Estimated by a model fitted to DFT

Within ML-predicted r2SCAN+rVV10, a CeO2(111)/SiO2(101) [P41212] stack is found to have a separation work of 2.3 J/m².
a CoPt(100)/Co2B(211) stack was studied in ML-predicted r2SCAN+rVV10, where its separation work equals 4.3 J/m².
Within ML-predicted r2SCAN+rVV10, Ir(001) on ZnTiO3(0001) (ilmenite structure) (remark: this method failed a lab check: a work of adhesion's change between two substrates) is found to have an ideal work of separation (W_sep) of 1.3 J/m².
Within ML-predicted r2SCAN+rVV10, Fm-3m Ag(110) on Pm-3m CoGa(110) is found to have a separation work of 2.5 J/m².
Within ML-predicted r2SCAN+rVV10, a PrHg(110)/ScGe(001) stack is found to have a separation work of 1.7 J/m².
a TaRu(111)/HfSi(001) stack was studied in ML-predicted r2SCAN+rVV10, where its separation work equals 3.7 J/m².
Immm Na2PtO2(001) on P-4m2 AlGaAs2(100) [zincblende (110)] was studied in ML-predicted r2SCAN+rVV10, where its separation work equals 0.4 J/m².
Pnma TiB(101) on P4/mbm Nb3B2(110) was studied in ML-predicted r2SCAN+rVV10, where its separation work equals 4.4 J/m².
a Si(100)/Ba2In2O5(100) stack was studied in ML-predicted r2SCAN+rVV10, where its separation work equals 2.7 J/m².
a Cu2CdGeSe4(001)/PtS(101) stack was studied in ML-predicted r2SCAN+rVV10, where its separation work equals 0.5 J/m².
Within ML-predicted r2SCAN+rVV10, P63/mmc Er(10-11) on Pm-3n V3Si(100) is found to have a separation work of 3.4 J/m².
Within ML-predicted r2SCAN+rVV10, a Cu2CdSnS4(001)/Cu2ZnGeSe4(001) stack is found to have a separation work of 0.6 J/m².
Within ML-predicted r2SCAN+rVV10, a Bi2Te2S(0001)/BaTe2(100) stack is found to have a separation work of 0.4 J/m².
Within ML-predicted r2SCAN+rVV10, a TiO2(101) [P42/mnm]/Rb2O(111) stack is found to have a separation work of 0.5 J/m².
Within ML-predicted r2SCAN+rVV10, a monoclinic Ga2O3(100)/Ba2In2O5(100) stack is found to have a separation work of 1.3 J/m².
Within ML-predicted r2SCAN+rVV10, Ag(001) on ZrN(110) (rock salt structure) (remark: this method has passed no lab check, and failed one on pairs that react) is found to have an ideal work of separation (W_sep) of 2.1 J/m².